Rough figures, taken from calculations and perturbed at random.

This section concerns nitrogen substituted for arsenic or phosphorus at the interface between In0.5Ga0.5As and the InP(001) substrate (1.43×10¹⁴ atoms/cm²), whose segregation energy from bulk InP in approximate r²SCAN is -0.1 eV.
For Si on La's site next to Sr on La's site in hexagonal La2O3 (P-3m1), the (0/-2) charge transition level below the CBM expected from approximate HSE is about 0.50 eV.
Approximate HSE ΔE_seg (bulk Si → interface) for the Br interstitial at the interface between Si0.75Ge0.25 and the Si(110) substrate (1.19×10¹⁴ atoms/cm²) (remark: another sort of site lies lower; the alloy is an ordered stand-in): about -0.08 eV.
With exchange and correlation described by approximate r2SCAN (Ansatz), the segregation energy per defect for the Σ5(310) Co GB interstitially co-doped with P at position 1 and B at position 3 is about -2.14 eV.
Density functional theory with approximate r²SCAN puts the binding energy E_b (> 0 is attractive) for B_C^{0} + N_C^{+1} ⇌ (B_C-N_C)^{+1} for a boron substitutional on carbon neighboring a nitrogen substitutional on carbon (BC–NC) in 4H-SiC (P6_3mc) at about -0.35 eV.
For nitrogen interstitial migration in zinc-blende InP (F-43m, q=0, unpaired electrons: 1) (remark: In r2SCAN, at the highest saddle, a mostly filled level lies 0.20 eV above the host's conduction edge, so with that method's gap the defect may not hold this charge there), the migration barrier for 3D diffusion expected from approximate HSE is 1.5 eV.
The short answer is that the approximate r2SCAN+rVV10 with HSE06 band edges n-type barrier height for Pt3Sn (111)/diamond-structured C (111) is about 4.1 eV.
Applied to a hydrogen interstitial defect (H_i) in cubic Sc2O3, approximate HSE gives the (+1/-1) charge transition level above the VBM as about 3.3 eV.
Evaluating the minimum computed energy of the pair at 4.03 Å relative to the pair at its shortest separation (total charge 0) for Hf on In's site next to N on O's site in bixbyite In2O3 (Ia-3) with approximate r²SCAN gives about 0.20 eV.
With exchange and correlation described by approximate HSE, the binding energy E_b (> 0 is attractive) for neutral defects for F on N's site next to Si on Ga's site in wurtzite GaN (P63mc) is -0.1 eV.
The approximate HSE value of the (+1/0) charge transition level below the CBM for an aluminum substitutional on zirconium neighboring a vacant oxygen site (AlZr–VO) in HfZrO4 (Pc, alloy in an ordered configuration) is about 1.20 eV.
